Machine-learning estimates, not calculations

Task: estimate the estimated r2SCAN+rVV10 result for the TaNi2(110) (I4/mmm)/CuS(0001) (P6_3/mmc) interface.
Answer: W_sep 2.81 J m⁻²

Q: What does estimated r2SCAN+rVV10 give for the Rh(100) (Fm-3m)/Cu2SiSe3(010) (Cc) interface (remark: this method failed a lab check: work of separation)?
A: The W_sep is 3.05 J m⁻².

Task: estimate the estimated r2SCAN+rVV10 result for the FePt(001) (P4/mmm)/KNdS2(0001) (R-3m) interface (remark: this method failed a lab check: work of separation).
Answer: W_sep 0.46 J m⁻²

Task: estimate the estimated r2SCAN+rVV10 result for the NbIr(101) (P4/mmm)/AgScSe2(10-10) (P-3m1) interface (remark: this method failed a lab check: work of separation).
Answer: W_sep 2.22 J m⁻²

Q: What does estimated r2SCAN+rVV10 give for the Hf3Si2(100) (P4/mbm)/HfSi(210) (Pnma) interface?
A: The W_sep is 3.1 J m⁻².

Task: estimate the estimated r2SCAN+rVV10 result for the PtSi(101) (Pnma)/TiSi2(001) (Fddd) interface.
Answer: W_sep 3.22 J m⁻²

Task: estimate the estimated r2SCAN+rVV10 result for the Cu3TaTe4(100) (P-43m)/InP(100) (F-43m) interface.
Answer: W_sep 0.98 J m⁻²

Q: What does estimated r2SCAN+rVV10 give for Co(0001) on top of YTaO4(010) (remark: this method failed a lab check: a work of adhesion's change between two substrates)?
A: The W_sep is 0.95 J m⁻².

Q: What does estimated r2SCAN+rVV10 give for the AlAs(100) (F-43m)/BaMg2Sb2(0001) (P-3m1) interface?
A: The W_sep is 1.09 J m⁻².

Task: estimate the estimated r2SCAN+rVV10 result for the Pt2Si(101) (I4/mmm)/Cu3TaTe4(110) (P-43m) interface (remark: this method failed a lab check: work of separation).
Answer: W_sep 1.04 J m⁻²

Q: What does estimated r2SCAN+rVV10 give for P4/nmm HfSiS(001) on Im-3m Na(111)?
A: The W_sep is 0.61 J m⁻².

Q: What does estimated r2SCAN+rVV10 give for I4/m Nb4N5(100) on Fm-3m TbN(100) (remark: this method failed a lab check: work of separation)?
A: The W_sep is 2.34 J m⁻².

Task: estimate the estimated r2SCAN+rVV10 result for the TiGe2(001) (Fddd)/SnO2(101) (P4_2/mnm) interface (remark: this method failed a lab check: work of separation).
Answer: W_sep 2.2 J m⁻²

Q: What does estimated r2SCAN+rVV10 give for the Mo(100) (Im-3m)/AgSbF6(100) (Ia-3) interface (remark: this method failed a lab check: work of separation)?
A: The W_sep is 2.76 J m⁻².

Task: estimate the estimated r2SCAN+rVV10 result for the TiGa3(101) (I4/mmm)/AgAlTe2(110) (I-42d) interface (remark: this method failed a lab check: work of separation).
Answer: W_sep 1.27 J m⁻²

Task: estimate the estimated r2SCAN+rVV10 result for the ZnF2(110) (P4_2/mnm)/Ga2AsP(100) (P-4m2) [zincblende (110)] interface.
Answer: W_sep 0.51 J m⁻²

Task: estimate the estimated r2SCAN+rVV10 result for the Sn(100) (I4_1/amd)/RbO(001) (Immm) interface (remark: this method failed a lab check: work of separation).
Answer: W_sep 0.31 J m⁻²

Q: What does estimated r2SCAN+rVV10 give for Pt3Sn(111) on top of LaInO3(100) (remark: this method failed a lab check: a work of adhesion's change between two substrates)?
A: The W_sep is 1.43 J m⁻².

Task: estimate the estimated r2SCAN+rVV10 result for I4/mcm Co2B(101) on P63/mmc Cd(0001).
Answer: W_sep 2.07 J m⁻²

Task: estimate the estimated r2SCAN+rVV10 result for the FePt(101) (P4/mmm)/ScTe(10-10) (P6_3/mmc) interface.
Answer: W_sep 1.45 J m⁻²

Q: What does estimated r2SCAN+rVV10 give for the YSi(010) (Cmcm)/RuAl(100) (Pm-3m) interface?
A: The W_sep is 3.94 J m⁻².

Q: What does estimated r2SCAN+rVV10 give for the MnAs(10-10) (P6_3/mmc)/Mo(100) (Im-3m) interface?
A: The W_sep is 3.25 J m⁻².

Task: estimate the estimated r2SCAN+rVV10 result for Pt(001) on top of Mo2C(111) (remark: this method has passed no lab check, and failed one on pairs that react).
Answer: W_sep 4.51 J m⁻²

Q: What does estimated r2SCAN+rVV10 give for Co(0001) on top of PbO(001) (remark: this method failed a lab check: a work of adhesion's change between two substrates)?
A: The W_sep is 1.04 J m⁻².